Rough figures, taken from calculations and perturbed at random.

For the binding energy of the complex (neutral pair from neutral constituents, positive means attraction) of the H_i–Zn_Al center in wurtzite AlN, approximate HSE06 yields about 4.27 eV.
Using approximate HSE06, we find that the binding energy of the complex (neutral pair from neutral constituents, positive means attraction) for the N_C–N_C center in 3C-SiC is about -0.27 eV.
The predicted binding energy of the complex (neutral pair from neutral constituents, positive means attraction) for B on C's site next to Mg on Si's site in 4H-SiC (P63mc) (remark: B_C–Mg_Si can rearrange into a lower defect), using approximate HSE06, is about 1.4 eV.
With the approximate HSE06 functional, the binding energy of the complex (neutral pair from neutral constituents, positive means attraction) for Si on C's site next to Ti on Si's site in 4H-SiC (P63mc) works out to 0.68 eV.
For reference, the approximate HSE06 binding energy of the complex (neutral pair from neutral constituents, positive means attraction) for the V_O–Sn_Hf center in monoclinic HfO2 (P21/c) is about 2.36 eV.
The short answer is that the approximate HSE06 binding energy of the complex (neutral pair from neutral constituents, positive means attraction) for the F_i–Sb_Si center in zinc-blende Si0.5Ge0.5 (ordered alloy phase) (remark: F_i can rearrange into a lower defect) is about 1.6 eV.
[approximate HSE06] The binding energy of the complex (neutral pair from neutral constituents, positive means attraction) for the Ga_i–Sc_Ga center in hexagonal GaN (remark: the host may rearrange around Sc_Ga–Ga_i(0)) is about 1.01 eV.
